Approximate values from a learned model for materials that may not exist.

Formula, Space group, Functional, Interband ε_2 at 2 eV
YBaOZn, F-43m, ML-r2SCAN, 9
ScAl3CoPd2Pb, P4/mmm, ML-r2SCAN, 19
La2Sn, I4/mmm, ML-r2SCAN, 20
Ta6NbMn2, C2/m, ML-r2SCAN, 30
SrMgAu2Sn, I-4m2, ML-r2SCAN, 17
Li3Mg, Pm-3m, ML-r2SCAN, 1.2
Zn12InGaNi2Ag2, Cm, ML-r2SCAN, 27
Y8Sc2Mn3GeB2, P2_1/m, ML-r2SCAN, 15
Cu11Au7Si2, P1, ML-r2SCAN, 12
Cu4TeAs3Ir16, P6/mmm, ML-r2SCAN, 29
Y12CuAgSb4Te9, Cmmm, ML-r2SCAN+rVV10, 4.9
In6PdAs2S3, C2/m, ML-r2SCAN, 10
Be5Ga4H, P-31m, ML-r2SCAN, 29
YIn2F4, I4/mmm, ML-r2SCAN, 0.9
SrRhSn4, I4/mcm, ML-r2SCAN, 21
Ca2Pt2MnAl, Fdd2, ML-r2SCAN, 14
Nb2VIn, P4/mmm, ML-r2SCAN, 29
PdCaNi4Ge2, P2/m, ML-r2SCAN, 15
MgSc4Rh5, P4/mmm, ML-r2SCAN, 10
La2PtTe, R-3m, ML-r2SCAN, 3.2
Y2Mg28F3, I4/mmm, ML-r2SCAN, 18
RuPd2Ir, P4mm, ML-r2SCAN, 29
InRuAs3, Pm-3m, ML-r2SCAN, 23
Ca3Ga3Sn2O12, Ia-3d, ML-r2SCAN, 0.23